Estimated by a model fitted to DFT

[surrogate hybrid DFT (HSE06)] beta-silicon nitride (space group P63/m, no. 176), Sc_Si-P_N complex (remark: shallow levels aren't counted): transition level above valence band (0/-1) = 2.08 eV
[ML-predicted hybrid DFT (HSE06)] monoclinic hafnium oxide, C_i-Lu_Hf complex (remark: shallow levels aren't counted): transition level above valence band (-1/-2) = 3.86 eV
[estimated hybrid DFT (HSE06)] rutile tin dioxide, Lu_Sn-Fe_Sn complex (remark: shallow levels aren't counted): transition level above valence band (+1/0) = 0.73 eV
[ML-hybrid DFT (HSE06)] monoclinic zirconia (space group P21/c, no. 14), Ge_Zr-Cd_Zr complex (remark: shallow levels aren't counted): transition level above valence band (-1/-2) = 1.33 eV
[estimated hybrid DFT (HSE06)] hexagonal gallium nitride, N_i-Se_N complex (remark: shallow levels aren't counted): transition level above valence band (+2/+1) = 0.95 eV
[ML-estimated hybrid DFT (HSE06)] bixbyite scandium oxide, Be_i-Mg_Sc complex (remark: shallow levels aren't counted): transition level above valence band (+1/-1) = 5.06 eV
[ML-predicted hybrid DFT (HSE06)] bixbyite indium oxide (space group Ia-3, no. 206), V_In-C_In complex (remark: shallow levels aren't counted): transition level above valence band (+1/0) = 1.83 eV
[ML-estimated hybrid DFT (HSE06)] h-boron nitride (space group P63/mmc, no. 194), Sn_B-S_N complex (remark: shallow levels aren't counted): transition level above valence band (+2/+1) = 1.77 eV